Approximate values: calculated results with some random noise added.

Modelling P in place of As at the interface of AlAs on GaAs(001) (1.56×10¹⁴ per cm²) with approximate HSE06 hybrid DFT, one finds that the band offset shift (AlAs − GaAs) is 0.00 eV.
With exchange and correlation described by approximate r2SCAN+rVV10 with HSE06 band edges, the hole barrier from K2S3 into Hf2N2S for K2S3(110) [Cmc21] on a Hf2N2S(0001) [P-3m1] substrate is 0.1 eV.
We consider C migration by the vacancy mechanism in HfO2 (P21/c, monoclinic, on O's site, paired with a vacancy of O, charge 0), for which the approximate r2SCAN meta-GGA upper bound on the 3D migration barrier is about 3.05 eV.
For reference, the approximate HSE06+SOC hole barrier from Al0.375Ga0.625As into GaAs for an AlGaAs (37.5% Al)/GaAs heterostructure on a (001) Al0.375Ga0.625As substrate is -0.18 eV.
Property: segregation energy E_seg from the In0.5Ga0.5P interior; system: beryllium incorporated on aluminum, gallium or indium sites at the interface between In0.5Al0.5P and the In0.5Ga0.5P(001) substrate (impurity sheet density 0.78×10¹⁴ cm⁻²); approximate r2SCAN meta-GGA value: 0.05 eV.
The value we adopt for the approximate r2SCAN meta-GGA ΔE_m ([1 -1 -1] direction) of S_{i} migration in lithium tantalate (R3c, no. 161, rhombohedral, q = -2) (remark: In r2SCAN a form with the displaced host atom further from the guest, or the host further rearranged, lies up to 0.3 eV below the lowest compact form; The lowest form's or the saddle's largest moves, in the smaller cell and then in HSE06, add up to over 0.8 Å, so HSE06's value is less sure) is about 0.66 eV.
